cubic GaIrRhMn (space group No. 216); ML-r2SCAN; electronic DOS at the Fermi energy 0.449 per eV per atom
LaTiAl3 (space group I4mm); ML-r2SCAN; electronic DOS at the Fermi energy 0.411 per eV per atom
rhombohedral TaMn₆O₁₂ (space group No. 148); ML-r2SCAN+U; electronic DOS at the Fermi energy 0.198 per eV per atom
rhombohedral Au₉Pd₁₅Cu₂Ta (space group No. 155); ML-r2SCAN; electronic DOS at the Fermi energy 0.407 per eV per atom
tetragonal CdIrAl₄ (space group No. 124); ML-r2SCAN; electronic DOS at the Fermi energy 0.340 per eV per atom
BaY3 (space group Immm); ML-r2SCAN+rVV10; electronic DOS at the Fermi energy 1.02 per eV per atom
rhombohedral Zn₁₅Ru₂Ca₂ (space group No. 166); ML-r2SCAN; electronic DOS at the Fermi energy 0.332 per eV per atom
orthorhombic Sn₂AgMg₃ (space group No. 65); ML-r2SCAN; electronic DOS at the Fermi energy 0.344 per eV per atom
orthorhombic MgRhZr₆ (space group No. 63); ML-r2SCAN; electronic DOS at the Fermi energy 0.90 per eV per atom
rhombohedral Ni₁₃Pa (space group No. 161); ML-r2SCAN; electronic DOS at the Fermi energy 1.06 per eV per atom
rhombohedral Ir₃LaB (space group No. 160); ML-r2SCAN; electronic DOS at the Fermi energy 0.547 per eV per atom
orthorhombic CrV₇Ti₁₆ (space group No. 47); ML-r2SCAN+U; electronic DOS at the Fermi energy 0.96 per eV per atom
Ra5Si2P (space group I4/mcm); ML-r2SCAN; electronic DOS at the Fermi energy 0.0664 per eV per atom
Nb2Mn3Al (space group P63/mmc); ML-r2SCAN; electronic DOS at the Fermi energy 0.664 per eV per atom
cubic AlInCaSr (space group No. 216); ML-r2SCAN; electronic DOS at the Fermi energy 0.466 per eV per atom
Ni5CrGa6 (space group Cmmm); ML-r2SCAN; electronic DOS at the Fermi energy 0.363 per eV per atom
monoclinic Al₂CuFe₃ (space group No. 8); ML-r2SCAN; electronic DOS at the Fermi energy 0.433 per eV per atom
hexagonal Au₆SrY₅ (space group No. 181); ML-r2SCAN; electronic DOS at the Fermi energy 0.630 per eV per atom
orthorhombic Ru₂SrCu₃ (space group No. 65); ML-r2SCAN; electronic DOS at the Fermi energy 0.539 per eV per atom
tetragonal Zn₉Pt₂Ba (space group No. 141); ML-r2SCAN; electronic DOS at the Fermi energy 0.485 per eV per atom
CaLaHf3Sc3Si6 (space group P-3m1); ML-r2SCAN; electronic DOS at the Fermi energy 0.469 per eV per atom
monoclinic ZrY₃N₄ (space group No. 12); ML-r2SCAN+rVV10; electronic DOS at the Fermi energy 0.149 per eV per atom
orthorhombic AuIrMn₂Si₄ (space group No. 38); ML-r2SCAN; electronic DOS at the Fermi energy 0.272 per eV per atom
monoclinic Pd₃V₄Si (space group No. 6); ML-r2SCAN; electronic DOS at the Fermi energy 0.613 per eV per atom
orthorhombic Pr₃AuBa₂ (space group No. 25); ML-r2SCAN; electronic DOS at the Fermi energy 0.98 per eV per atom
Pd2CuAl8 (space group C2/m); ML-r2SCAN; electronic DOS at the Fermi energy 0.209 per eV per atom
tetragonal Rh₅CrMg₂B₂ (space group No. 127); ML-r2SCAN; electronic DOS at the Fermi energy 0.297 per eV per atom
hexagonal Sn₂Cu₃Mg (space group No. 191); ML-r2SCAN; electronic DOS at the Fermi energy 0.326 per eV per atom
cubic RhPt₄Hf (space group No. 216); ML-r2SCAN; electronic DOS at the Fermi energy 0.72 per eV per atom
tetragonal IrTaLu (space group No. 129); ML-r2SCAN; electronic DOS at the Fermi energy 0.679 per eV per atom
orthorhombic Ru₃Zr₇ (space group No. 71); ML-r2SCAN; electronic DOS at the Fermi energy 0.76 per eV per atom
RhCu4Zn5 (space group P4/mmm); ML-r2SCAN; electronic DOS at the Fermi energy 0.266 per eV per atom